Estimates, from a fitted model

Columns: ML-estimated incompressibility [GPa]; ML-estimated formation enthalpy per atom [eV/atom]; ML-estimated melting temperature [K]; ML-estimated average volume per atom [Å³]; ML-estimated linear thermal expansivity [×10⁻⁶ K⁻¹]
Te₀.₂O₀.₈, 39 -0.46 660 13.43 17.0
Ge(Mo3S4)2, 80 -0.71 1500 18.03 12.3
SnBr₃, 11 -0.82 380 34.6 32.4
Mo₃Sb₆.₄₉Te₀.₅₁, 110 -0.12 1500 22.2 10.9
Cr₂SiNi (space group F4̄3m), 180 -0.28 1700 11.62 11.7
Co₂.₇₇Al₀.₂₃O₄, 220 -1.49 1800 9.26 9.4
CoC₂S₄, 23 -0.04 730 18.58 16.5
Ca₃Co₂(TiO₄)₃, 160 -2.92 2000 11.09 9.6
Al₂Ge₂PbO₈, 73 -2.42 1500 14.21 3.3
NbHTe2, 47 -0.52 1200 20.4 12.2
BeAl₂S₄, 90 -1.34 1400 16.74 10.7
K₃Li₄Y₃Zn₂Cl₂₀, 22 -2.25 770 24.6 28.5
KBaMnF₅, 50 -3.43 1100 16.37 22.0
CuSO₃, 43 -1.14 690 12.48 16.7
In₂SeS₂, 34 -0.70 1200 25.8 10.2
GeBi₄O₇, 76 -1.36 1200 15.27 10.8